Output of a DFT surrogate for materials that may not exist:

Ta3Ga9Al2 (Immm), (012) surface
functional: ML-RPBE
energy of nitrogen adsorption with the revised Perdew–Burke–Ernzerhof (RPBE) functional: -0.88 eV

(1 1 1̄)-oriented ZrSbO₄ surface (#14)
functional: ML-r2SCAN
r²SCAN ΔE_ads(S): 0.35 eV

(1 0 0)-oriented PrIrAl₄Si₂ surface (#123)
functional: ML-RPBE
energy of carbon adsorption with the revised Perdew–Burke–Ernzerhof (RPBE) functional: 2.94 eV

(101̄7)-oriented YNi₂Al surface (#166)
functional: an ML model of the study of adsorption in HSE06 (starting from r2SCAN's structures)
hybrid-DFT (HSE06) adsorption energy for *O: -2.21 eV

V2O5 (C2/m), (001) surface
functional: an ML model of the study of adsorption in HSE06 (starting from r2SCAN's structures)
CO adsorption energy (HSE06): -0.06 eV

(1 0 0)-oriented BaIn₁₁Sn surface (#12)
functional: ML-RPBE
energy of hydrogen adsorption with the revised Perdew–Burke–Ernzerhof (RPBE) functional: 0.41 eV

Al2RhSe5 (I4/mmm), (101) surface
functional: an ML model of the study of adsorption in HSE06 (starting from r2SCAN+rVV10's structures)
CO adsorption energy (HSE06): -1.13 eV

(0 2 1)-oriented Hf₅Pt₂B₈ surface (#47)
functional: an ML model of the study of adsorption in HSE06+D4 (starting from r2SCAN's structures)
energy change on hydrogen adsorption using the HSE06 hybrid functional with Grimme's D4 dispersion: -1.16 eV

(3 0 1)-oriented W₂MnNi₂ surface (#127)
functional: ML-r2SCAN
r²SCAN ΔE_ads(N): -2.02 eV

(2 1 0)-oriented gamma-FeSi₂ surface
functional: ML-r2SCAN
r²SCAN ΔE_ads(H): -0.51 eV

(1 0 0)-oriented PdIr surface (#59)
functional: ML-RPBE
energy of hydrogen adsorption with the revised Perdew–Burke–Ernzerhof (RPBE) functional: -0.40 eV

W3Ge (P42/nbc), (001) surface
functional: an ML model of the study of adsorption in HSE06 (starting from r2SCAN's structures)
hybrid-DFT (HSE06) adsorption energy for *H: -0.39 eV